crystal  symmetry  case  method  remark  result
ordered In0.25Al0.75P  P6_3/mmc, hexagonal  nickel incorporated on the indium sublattice, at the allowed chemical potentials that minimize its formation energy  ML-r2SCAN with HSE06 band edges  further charges may be stable  defect formation enthalpy with the Fermi energy at midgap 1.69 eV
Ba3SiO5  I4/mcm  N on O's site, in the growth that favours it most  ML-r2SCAN with HSE06 band edges  further charges may be stable  defect formation enthalpy with the Fermi energy at midgap 0.68 eV
BiLaO3  R3c, rhombohedral  copper incorporated on the bismuth sublattice  an ML model of the study of a defect (r2SCAN, against HSE06's band edges)  further charges may be stable  E_form (mid-gap Fermi level, growth conditions favoring the defect) 0.61 eV
U2FeSe5  C2/c, monoclinic  phosphorus incorporated on the selenium sublattice  an ML model of the study of a defect (r2SCAN+rVV10, against HSE06's band edges)  further charges may be stable  E_form (mid-gap Fermi level, growth conditions favoring the defect) 0.87 eV
AlCdSbTe  R3m, rhombohedral  beryllium interstitial defect, at the allowed chemical potentials that minimize its formation energy  ML-r2SCAN+rVV10 with HSE06 band edges  further charges may be stable  defect formation enthalpy with the Fermi energy at midgap 2.33 eV
Sr2GeO4  Pna2_1, orthorhombic  lithium incorporated on the strontium sublattice, at the allowed chemical potentials that minimize its formation energy  ML-r2SCAN with HSE06 band edges  further charges may be stable  defect formation enthalpy with the Fermi energy at midgap 0.54 eV
AlSr2GeP  P2_1/m, monoclinic  nickel incorporated on the aluminum sublattice, at the allowed chemical potentials that minimize its formation energy  ML-r2SCAN+rVV10 with HSE06 band edges  further charges may be stable  defect formation enthalpy with the Fermi energy at midgap 2.33 eV
InCd2AgS4  I-42m, tetragonal  lithium incorporated on the cadmium sublattice, at the allowed chemical potentials that minimize its formation energy  ML-r2SCAN+rVV10 with HSE06 band edges  further charges may be stable  defect formation enthalpy with the Fermi energy at midgap 0.44 eV
ordered Ga0.125Al0.875N  Cm, monoclinic  magnesium incorporated on the aluminum sublattice, at the allowed chemical potentials that minimize its formation energy  ML-r2SCAN with HSE06 band edges  further charges may be stable  defect formation enthalpy with the Fermi energy at midgap 0.48 eV
ZrOS  Pnma  S on O's site, in the growth that favours it most  ML-r2SCAN with HSE06 band edges  further charges may be stable  defect formation enthalpy with the Fermi energy at midgap 1.46 eV
CdAg2SiSe2S2  C2, monoclinic  scandium incorporated on the cadmium sublattice, at the allowed chemical potentials that minimize its formation energy  ML-r2SCAN with HSE06 band edges  further charges may be stable  defect formation enthalpy with the Fermi energy at midgap 1.07 eV
Si  Fd-3m  Rh on Si's site, in the growth that favours it most  ML-r2SCAN with HSE06 band edges  further charges may be stable  defect formation enthalpy with the Fermi energy at midgap 2.17 eV
Sr6ZnHf(BO3)6  R-3  Cr on Zn's site, in the growth that favours it most  ML-r2SCAN with HSE06 band edges  further charges may be stable  defect formation enthalpy with the Fermi energy at midgap -0.11 eV
MgCdTeS  R3m  Cd vacancy, in the growth that favours it most  ML-r2SCAN+rVV10 with HSE06 band edges  further charges may be stable  defect formation enthalpy with the Fermi energy at midgap 0.89 eV
VTa2Li3O6  Cmcm, orthorhombic  hydrogen interstitial defect  an ML model of the study of a defect (r2SCAN, against HSE06's band edges)  further charges may be stable  E_form (mid-gap Fermi level, growth conditions favoring the defect) 2.42 eV
Ba2LaBiO6  C2/m  F on O's site, in the growth that favours it most  ML-r2SCAN with HSE06 band edges  further charges may be stable  defect formation enthalpy with the Fermi energy at midgap 0.25 eV
CuLiCO3  P2_1/c, monoclinic  antisite copper on the lithium sublattice, at the allowed chemical potentials that minimize its formation energy  ML-r2SCAN with HSE06 band edges  further charges may be stable  defect formation enthalpy with the Fermi energy at midgap 0.58 eV
HgZn3Te4  Pmn21  La on Hg's site  an ML model of the study of a defect (r2SCAN+rVV10, against HSE06's band edges, with one trapped carrier's self-interaction removed)  further charges may be stable  E_form (mid-gap Fermi level, growth conditions favoring the defect) 1.90 eV
SnCaF6  R-3, rhombohedral  calcium interstitial, at the allowed chemical potentials that minimize its formation energy  ML-r2SCAN with HSE06 band edges  further charges may be stable  defect formation enthalpy with the Fermi energy at midgap -0.40 eV
La2Se3O9  Pnma, orthorhombic  nitrogen incorporated on the oxygen sublattice, at the allowed chemical potentials that minimize its formation energy  ML-r2SCAN with HSE06 band edges  further charges may be stable  defect formation enthalpy with the Fermi energy at midgap 3.07 eV
AuTaO4  P2/c  interstitial Ta, in the growth that favours it most  ML-r2SCAN with HSE06 band edges  further charges may be stable  defect formation enthalpy with the Fermi energy at midgap 5.07 eV
SnBi12O20  I23, cubic  molybdenum incorporated on the tin sublattice, at the allowed chemical potentials that minimize its formation energy  ML-r2SCAN with HSE06 band edges  further charges may be stable  defect formation enthalpy with the Fermi energy at midgap -1.32 eV
ScPSe3S  P-1, triclinic  hydrogen interstitial defect, at the allowed chemical potentials that minimize its formation energy  ML-r2SCAN+rVV10 with HSE06 band edges  further charges may be stable  defect formation enthalpy with the Fermi energy at midgap 1.22 eV
SnSr2S4  P321, trigonal  tin-site vacancy, at the allowed chemical potentials that minimize its formation energy  ML-r2SCAN with HSE06 band edges  further charges may be stable  defect formation enthalpy with the Fermi energy at midgap 2.18 eV